crystal & symmetry & case & method & remark & result \\
\hline
amorphous Ge9Si10Te12Se69 & - & - & ML-r2SCAN+rVV10 & a learned potential made the glass & Young's modulus 13.3 GPa \\
amorphous La53Al47 oxide & - & - & ML-r2SCAN with HSE06's shift & a learned potential made the glass; this method failed a lab check & predicted Tauc gap 5.58 eV \\
amorphous 79.8SnO2·12.4Ta2O5·7.9ZnO & - & - & ML-r2SCAN+rVV10 & a learned potential made the glass & formation energy -2.04 eV/atom \\
GaAs0.3125Sb0.6875/AlP on InP(001) & - & - & ML-HSE06 with spin–orbit coupling & this method failed a lab check & hole barrier from the first layer into the second 1.26 eV \\
Ga2S3 & Cc & Zn on Ga's site, in the growth that favours it most & ML-r2SCAN with HSE06 band edges & further charges may be stable & formation energy with Fermi level in mid gap 0.29 eV \\
Nb2Cu2Y & P4/mbm & - & ML-r2SCAN & - & predicted band gap 0.00 eV \\
La4Y2Ag2Sn2TeAs & P3m1 & - & ML-r2SCAN+rVV10 & - & predicted band gap 0.00 eV \\
amorphous B44H56 (1.820 g/cc) & - & - & ML-r2SCAN & a learned potential made the glass & static dielectric constant 6.71 \\
I4/mcm Hf2Ge(112) on R-3 La4Ti3O12(0001) & - & - & ML-r2SCAN+rVV10 with HSE06 band edges & this method failed a lab check & electron barrier 0.39 eV \\
crystalline Mo3WC4 in contact with a-Al2O3 & - & - & ML-r2SCAN & a learned potential made the glass & unrelaxed work of separation 0.88 J/m² \\
GeS & Pnma & Ge and S on each other's sites, charge: 0 & ML-r2SCAN+rVV10 & - & energy to exchange two nearby atoms 2.82 eV \\
YZr3Ni5Sb5 & P1 & Y-site Ho & an ML model of the study of a defect (r2SCAN+rVV10, against HSE06's band edges) & further charges may be stable & defect's formation energy in mid-gap, under the growth that favours it -0.02 eV \\